interface of HgZnSe (Hg content 31.25%) with InGaP (In content 68.75%), (001) orientation, at the in-plane lattice constant of InP
functional: ML-HSE06 with spin–orbit coupling
remark: this method failed a lab check
conduction-band offset (In0.6875Ga0.3125P minus Hg0.3125Zn0.6875Se): 0.35 eV